Machine-learning estimates, not calculations

SiC (P63mc), Zn hopping via vacancies, 4H, on Si's site, paired with a vacancy of Si, charge -3 by ML-estimated HSE06 => migration barrier 3.31 eV